Estimates, from a fitted model

Using ZnBrCl [P4/nmm]? Its ML-estimated elastic constant C33 is 20.2 gigapascals.